Predictions of a model fitted to DFT for materials that may not exist

Zn10(VO4)6S (space group P-3), for T = 300 K
functional: ML-DFT (r2SCAN)
κL: 1.7 W m-1 K-1

SrCu2(AlO3)2 (space group I-42m), for T = 300 K
functional: ML-DFT (r2SCAN)
κL: 2.6 W m-1 K-1

MgZr2O5 (space group Cmcm), for T = 300 K
functional: ML-DFT (r2SCAN)
κL: 9 W m-1 K-1

Na2Al4PtSe3S3 (space group R32), at 300 K
functional: ML-DFT (r2SCAN)
κL: 2.6 W m-1 K-1